## Cr2LiO8Rb3 (P-3m1)
ML-HSE06 results
predicted VBM–CBM gap: 4.43 eV